Estimates for ideal, clean interfaces

With estimated r2SCAN+rVV10, we obtain for P6/mmm LaCu2(0001) grown on P63/mmc Ti3AlC2(0001) a work per unit area to separate the interface into two free surfaces of 3.8 J/m^2.

With estimated r2SCAN+rVV10, we obtain for Pm-3m BaNbO3(110) grown on R-3m SrCN2(11-20) (remark: this method failed a lab check: work of separation) a work per unit area to separate the interface into two free surfaces of 1.2 J/m^2.

With estimated r2SCAN+rVV10, we obtain for Imm2 Cu2SnTe3(121) grown on F-43m ZnTe(110) (remark: this method failed a lab check: work of separation) a work per unit area to separate the interface into two free surfaces of 0.4 J/m^2.

With estimated r2SCAN+rVV10, we obtain for Pm-3m RuAl(100) grown on P63/mmc Hf2S(0001) a work per unit area to separate the interface into two free surfaces of 6.3 J/m^2.

With estimated r2SCAN+rVV10, we obtain for P6/mmm YCu5(10-10) grown on Pbam Ru5Si3(100) a work per unit area to separate the interface into two free surfaces of 4.2 J/m^2.

With estimated r2SCAN+rVV10, we obtain for F-43m BeTe(110) grown on P4/nmm LaOBr(001) a work per unit area to separate the interface into two free surfaces of 0.2 J/m^2.

With estimated r2SCAN+rVV10, we obtain for Al(001) on top of FeB-type TiSi(210) (remark: this method has passed no lab check, and failed one on pairs that react) a reversible work per unit area to separate the interface into two free surfaces of 2.2 J/m^2.

Calculations on Pm-3m KHgF3(110) on Pm-3m TlCl(110) with estimated r2SCAN+rVV10 yield a work per unit area to separate the interface into two free surfaces of 0.6 J/m^2.

Calculations on P63/mmc MnSb(10-10) grown on Pm-3m PbTiO3(110) with estimated r2SCAN+rVV10 (remark: this method failed a lab check: work of separation) yield a work per unit area to separate the interface into two free surfaces of 1.4 J/m^2.

Calculations on Pm-3m CuAu3(110) grown on C2/m Sb2AsS2(20-1) with estimated r2SCAN+rVV10 (remark: this method failed a lab check: work of separation) yield a work per unit area to separate the interface into two free surfaces of 1.1 J/m^2.

Calculations on Fm-3m ErSb(100) on R-3m Sb2Te3(0001) with estimated r2SCAN+rVV10 (remark: this method failed a lab check: work of separation) yield a work per unit area to separate the interface into two free surfaces of 0.4 J/m^2.

With estimated r2SCAN+rVV10, we obtain for I4/mcm Cr5B3(001) grown on F-43m CuCl(100) (remark: this method failed a lab check: work of separation) a work per unit area to separate the interface into two free surfaces of 2.8 J/m^2.

With estimated r2SCAN+rVV10, we obtain for C2/m CuAl(10-1) grown on Fd-3m Ge(100) (remark: this method failed a lab check: work of separation) a work per unit area to separate the interface into two free surfaces of 2.4 J/m^2.

Calculations on Pm-3m YPt3(111) grown on Pnma BaBr2(001) with estimated r2SCAN+rVV10 (remark: this method failed a lab check: work of separation) yield a work per unit area to separate the interface into two free surfaces of 0.8 J/m^2.

With estimated r2SCAN+rVV10, we obtain for I41/amd YSi2(103) grown on P63/mmc Ta2AlC(0001) a work per unit area to separate the interface into two free surfaces of 4 J/m^2.

With estimated r2SCAN+rVV10, we obtain for I4/mmm NbPd3(101) grown on Im-3m V(110) a work per unit area to separate the interface into two free surfaces of 4.5 J/m^2.

Calculations on Fm-3m Ca(100) grown on Pm-3m RuAl(100) with estimated r2SCAN+rVV10 yield a work per unit area to separate the interface into two free surfaces of 2.9 J/m^2.

With estimated r2SCAN+rVV10, we obtain for Pm-3m NdHg(111) grown on P4/nmm Bi2OS2(001) (remark: this method failed a lab check: work of separation) a work per unit area to separate the interface into two free surfaces of 1.9 J/m^2.

Calculations on P-62m CaP(10-10) grown on Fm-3m SrO(100) with estimated r2SCAN+rVV10 yield a work per unit area to separate the interface into two free surfaces of 0.8 J/m^2.

With estimated r2SCAN+rVV10, we obtain for Pnna GeAsSe(001) grown on R-3c TeO3(01-12) a work per unit area to separate the interface into two free surfaces of 0.9 J/m^2.

Calculations on Pm-3m Ni3Si(111) grown on Pm-3m VTc(110) with estimated r2SCAN+rVV10 yield a work per unit area to separate the interface into two free surfaces of 5.1 J/m^2.

With estimated r2SCAN+rVV10, we obtain for Rh(111) on top of Si3N4(0001) (β-silicon nitride type) (remark: this method failed its lab check) a reversible work per unit area to separate the interface into two free surfaces of 2.7 J/m^2.

Calculations on P4/mmm MnPt(110) grown on C2/m Hf2Te(001) with estimated r2SCAN+rVV10 yield a work per unit area to separate the interface into two free surfaces of 2.1 J/m^2.

With estimated r2SCAN+rVV10, we obtain for Pnnm OsSb2(010) grown on P63/mmc ScAl3C3(10-12) a work per unit area to separate the interface into two free surfaces of 1.8 J/m^2.

Calculations on P42/mnm ZnF2(101) grown on Pnma NdBO3(011) with estimated r2SCAN+rVV10 yield a work per unit area to separate the interface into two free surfaces of 1.2 J/m^2.

With estimated r2SCAN+rVV10, we obtain for Fm-3m Au(110) on P6/mmm LaCu2(10-11) a work per unit area to separate the interface into two free surfaces of 2.9 J/m^2.

Calculations on Cmcm Pd3Te2(010) grown on P6/mmm ScB2(0001) with estimated r2SCAN+rVV10 yield a work per unit area to separate the interface into two free surfaces of 3.3 J/m^2.

With estimated r2SCAN+rVV10, we obtain for Pmmn Ag3Sn(001) grown on Cmcm NbB(001) a work per unit area to separate the interface into two free surfaces of 2.5 J/m^2.

With estimated r2SCAN+rVV10, we obtain for Fm-3m HfB12(110) grown on Pm-3n W(100) a work per unit area to separate the interface into two free surfaces of 5.5 J/m^2.

With estimated r2SCAN+rVV10, we obtain for I-4 Zr3Te(110) grown on Pm-3m ScRh3(100) a work per unit area to separate the interface into two free surfaces of 5.6 J/m^2.

With estimated r2SCAN+rVV10, we obtain for Cmcm YSi(010) grown on Ccce AuSn4(001) a work per unit area to separate the interface into two free surfaces of 1.6 J/m^2.

With estimated r2SCAN+rVV10, we obtain for R-3m PtCoO2(11-20) grown on Pm-3m ZrRh3(110) a work per unit area to separate the interface into two free surfaces of 3.2 J/m^2.